Crystal	Symmetry	System	Functional	Remark	Result
LaIn0.25Lu0.75O3/SrSnO3 on KNbO3(001)	-	-	an ML model of a dielectric-dependent hybrid + SOC	this method failed a lab check	hole barrier from the first layer into the second 1.21 eV
Cu with Mn in solid solution (450 K)	-	-	ML-r²SCAN	-	free energy of segregation to grain boundaries -0.24 eV
Ca3MgAlB3F20	C2/m	(11-1) surface, from the bulk band edges	ML-HSE06	-	ionization potential 10.94 eV
IrV gate electrode on amorphous Al2O3	-	-	ML-r²SCAN	a learned potential made the glass; this method failed a lab check	effective work function 4.32 eV
CsTaO3	Fd-3m	-	ML-r²SCAN	without LO-TO splitting	highest zone-center phonon 889 cm-1
amorphous Se45Ta29Al26 oxynitride with 5% N	-	-	ML-HSE06	a learned potential made the glass	estimated gap with tail states 4.17 eV
Ti4Te5	I4/mmm	neutral vacancy on the Ti sublattice (VTi), Ti-rich	ML-r²SCAN	-	formation energy 0.68 eV
melt-quenched amorphous Sb33Se67	-	-	ML-r2SCAN+D3	a learned potential made the glass	estimated gap without tail states 1.08 eV